Estimated by a model fitted to DFT

crystal, method, remark, W_sep [J/m^2]
interface between Ir (001) and fluorite-structured CoSi₂ (110), estimated r2SCAN+rVV10, "this method has passed no lab check, and failed one on pairs that react", 5.15
I41/amd WB(001) on P42/nmc HfO2(001), estimated r2SCAN+rVV10, this method failed a lab check: work of separation, 1.46
bct In (110) deposited on orthorhombic RuSb₂ (010), estimated r2SCAN+rVV10, this method failed a lab check: work of separation, 1.36
trigonal ZrTe₂ (0001) deposited on orthorhombic ScAlN₂ (100) [wurtzite (11-20)], estimated r2SCAN+rVV10, this method failed a lab check: work of separation, 0.67
cubic ScPt (111) deposited on ζ-Fe2N-type W₂C (010), estimated r2SCAN+rVV10, -, 3.83
I4/mmm Bi2O2Se(103) on R-3m Bi2Te2S(0001), estimated r2SCAN+rVV10, -, 0.37
P63/mmc Lu(0001) on P-4m2 Si3Ge(210) [diamond structure (310)], estimated r2SCAN+rVV10, this method failed a lab check: work of separation, 3.13
interface between Ba (110) and N-terminated TaN (0001) (tungsten carbide type), estimated r2SCAN+rVV10, "this method has passed no lab check, and failed one on pairs that react", 3.59
hexagonal Ru₂B₃ (101̄0) deposited on orthorhombic BaPdS₂ (110), estimated r2SCAN+rVV10, this method failed a lab check: work of separation, 1.4
P63/mmc WS2(0001) on P4/nmm Bi2OS2(001), estimated r2SCAN+rVV10, -, 0.36
hexagonal Ru (101̄1) deposited on tetragonal Hf₃Si₂ (110), estimated r2SCAN+rVV10, -, 5.97
B2 SmRh (110) deposited on orthorhombic ZrPtGe (100), estimated r2SCAN+rVV10, -, 3.16
interface between Na (110) and FeB-structured TiB (101), estimated r2SCAN+rVV10, "this method has passed no lab check, and failed one on pairs that react", 1.34
P63mc BeO(0001)A on Pnnm RuAs2(010), estimated r2SCAN+rVV10, -, 1.16
tetragonal YSi₂ (103) deposited on orthorhombic YCuS₂ (100), estimated r2SCAN+rVV10, this method failed a lab check: work of separation, 0.86
orthorhombic Fe₃Al₂Si₄ (001) deposited on tetragonal SrGa₄ (103), estimated r2SCAN+rVV10, -, 2.09
3C-Ag (100) deposited on hexagonal CdSe (0001)A, estimated r2SCAN+rVV10, this method failed a lab check: work of separation, 0.92
pyrite CoS₂ (100) deposited on tetragonal CrO₂ (100), estimated r2SCAN+rVV10, -, 0.49
P3121 GeO2(10-10) on R-3m RbTbS2(10-14), estimated r2SCAN+rVV10, -, 1.32
B2 ThTe (110) deposited on tetragonal ZnSnP₂ (110), estimated r2SCAN+rVV10, this method failed a lab check: work of separation, 1.84
Zr(0001) on Ti-ended Ti5Si3(0001) (Mn5Si3 structure), estimated r2SCAN+rVV10, "this method has passed no lab check, and failed one on pairs that react", 3.3
rhombohedral MoS₂ (0001) deposited on rhombohedral RbSmO₂ (0001), estimated r2SCAN+rVV10, -, 0.31
tetragonal Y₂BiO₂ (101) deposited on tetragonal LaCuOS (102), estimated r2SCAN+rVV10, this method failed a lab check: work of separation, 0.97
tetragonal CuAu (001) deposited on cubic LaPb₃ (110), estimated r2SCAN+rVV10, -, 2.2
cubic PtAl (110) deposited on cubic CeO₂ (110), estimated r2SCAN+rVV10, this method failed a lab check: work of separation, 2.33
Fd-3m LiGa(110) on Im-3m Fe(110), estimated r2SCAN+rVV10, -, 2.87
tetragonal Ti₃Ge (110) deposited on full-Heusler Co₂FeGa (111), estimated r2SCAN+rVV10, -, 4.35
Pm-3m ThRh3(110) on P6/mmm ScB2(11-20), estimated r2SCAN+rVV10, -, 5.07
AgMg(110) on BeO(10−10) (wurtzite structure), estimated r2SCAN+rVV10, this method failed a lab check: a work of adhesion's change between two substrates, 0.95
cubic FeNi₃ (111) deposited on tetragonal Sn (110), estimated r2SCAN+rVV10, -, 2.59
fcc Cu (110) deposited on M'-type GdTaO₄ (001), estimated r2SCAN+rVV10, this method failed a lab check: work of separation, 1.07
B1 LiF (100) deposited on tetragonal Ba₂SnO₄ (001), estimated r2SCAN+rVV10, -, 0.52